Provenance: each value below was estimated by a machine-learned model emulating the named method, and none was calculated or measured. Some random noise has been added.

Our ML-estimated r²SCAN estimate of the interface segregation energy for an interface between ZrCu$_5$ and Si(111) containing one antimony atom in place of a host Si atom (remark: an idealized interface) is about -0.53 eV.
Our ML-estimated HSE estimate of the binding energy (positive if they attract) (between neutral defects) for the strontium–carbon complex (Sr<sub>B</sub>–C<sub>i</sub>) in hexagonal BN is about 4.83 eV.
For the Zn-Li pair (Zn_{i}–Li_{Ge}) in diamond-cubic Ge, the binding energy (positive if they attract) (between neutral defects) expected from ML-estimated HSE is 2.34 eV.
As for LiGaO$_2$(100) (β-NaFeO2 structure) covered first with 0.20 ML of carbon and then with Zn(0001) (remark: not checked against measurements), the relaxed separation work with ML-estimated r²SCAN comes out at 1.6 J m-2.
